# A fitted model's guesses

ML-r2SCAN predicts that Al2Si6B4O21 (P2) has a high-frequency dielectric constant ε∞ of 2.47.
ML-r2SCAN gives a (211)-oriented ReErC4 surface (Pbam) a vacuum work function of 3.94 eV.
ML-r2SCAN+rVV10 predicts that a (31-1)-oriented NS2NbF6 surface (C2/m) has a surface energy σ of 0.19 J m-2.
ML-r2SCAN+rVV10 with HSE06 band edges gives PbSe(110) [Fm-3m] with a HfSi2(010) [Cmcm] overlayer (remark: this method failed a lab check) a ΦBn of -0.29 eV.
ML-r2SCAN+rVV10 with HSE06 band edges gives monolayer PtSe2 on Sb(01-12) (remark: this method failed a lab check) a ΦBn of 0.59 eV.
ML-r2SCAN gives a dilute Nb impurity in α-Ta a solution enthalpy referenced to the pure solute element of 0.06 eV.
ML-HSE06 with spin–orbit coupling gives Al0.125Ga0.875N/Mg0.1875Cd0.1875Zn0.625O on ZnO(0001) (remark: this method failed a lab check) a conduction band offset (second layer relative to the first layer) of -0.66 eV.
ML-r2SCAN gives a-SiO2/(Po,Na)Ox/a-HfO2 (Po:Na = 50:50 in the interlayer) (remark: a learned potential made the glass; this method failed a lab check; the HfO2 is largely crystalline) a ΔVt of -1.287 V.
ML-r2SCAN with HSE06 band edges predicts that a TiC/SiGe(110) Schottky contact (remark: this method failed a lab check) has a ΦBn of 0.59 eV.
ML-PBEsol gives a (111)-oriented Rh2MgAs surface (Fm-3m) a surface energy σ of 0.91 J m-2.
ML-r2SCAN+U predicts that Mg2VO5Si (Pbam) has a modulus of elasticity in shear of 91 GPa.
ML-r2SCAN+U predicts that VAg2Sr2F12 (P-1) has a modulus of elasticity in shear of 17.8 GPa.